Si16H14Cl2Se4OZn (P-1, no. 2)
functional: ML-DFT-HSE06
predicted band gap: 2.84 eV